Estimates, from a fitted model

Table. ML-estimated average atomic volume [Å³].
Ge₈H₁₀I₂F₂O₂Pd is 17.2
Na₅VO₄Se is 16.4
Co₃Er₂Mo₄C₃ is 13.5
WZn₂Br₄O₃ is 24
AgSiTaO₅ is 12.5
TeH₆Ir₂I₂ is 17.7
SnCdKP₂ is 26
Er₂Ge₆W₂C is 16.9
LiSc(SeO3)2 (space group Pnma) is 13.6
H₆MnC₆N₂Br₂O is 13.4
FeC₅ClO₅ (space group Cmcm) is 17.5
Cr₂Si (space group Pnma) is 12.1
AlYb₇O₁₂ is 13.3
FeAsRh (space group F4̄3m) is 13.9
Ca₂BC₄H₈N₂O₃ is 9.6
ScCa₂F₇ is 12.9